{"compound": "ZnMn₅Te₄S₄(301̄) surface", "space_group": "C2", "method": "ML-DFT (r2SCAN)", "surface energy σ [J/m^2]": 0.4}
{"compound": "Mg2BeSnGe2As5P", "space_group": "Pmmn", "method": "ML-r2SCAN+rVV10", "effective mass of electrons [m0]": 0.23}
{"compound": "ZrTi5Rh6", "space_group": "Cmmm", "method": "ML-DFT (r2SCAN)", "bare plasma frequency ωpl [eV]": 4.2}
{"compound": "BaSb2Te4", "space_group": "Pnma", "system": "(111) surface", "method": "ML-DFT (r2SCAN)", "surface energy σ [J/m^2]": 0.3}
{"compound": "Cs₃PSe₃", "space_group": "C2/c", "method": "ML-r2SCAN+rVV10", "estimated electronic band gap [eV]": 2.0}
{"compound": "In0.25Ga0.75As/Al0.5Ga0.5As0.6875P0.3125 on In0.375Al0.625As(001)", "method": "ML-HSE06 with spin–orbit coupling", "remark": "this method failed a lab check", "hole barrier from the first layer into the second layer [eV]": 0.3}
{"compound": "Ag₁₅IrAu₅₆", "space_group": "P3̄1m", "method": "ML-DFT (r2SCAN)", "B0 [GPa]": 143}
{"compound": "Rb₂AsHCl₆", "space_group": "I4̄", "method": "ML-hybrid DFT (HSE06)", "estimated electronic band gap [eV]": 3.9}
{"compound": "interface between YSn₃ and Ge(110)", "method": "ML-r2SCAN with HSE06 band edges", "remark": "this method failed a lab check", "Ec − EF at the interface [eV]": 0.6}
{"compound": "Mg2GeSe4", "space_group": "Pnma", "system": "Sb on Ge's site, in the growth that favours it most", "method": "ML-r2SCAN with HSE06 band edges", "remark": "further charges may be stable", "formation energy with the Fermi level at midgap [eV]": 0.8}
{"compound": "K₂Na₂Li₅GdAs₄", "space_group": "P1̄", "method": "ML-r2SCAN+D4", "heat of formation [eV per atom]": -0.8}
{"compound": "Rh₄Ni₄IrCu₃", "space_group": "P3̄m1", "method": "ML-DFT (r2SCAN)", "B0 [GPa]": 229}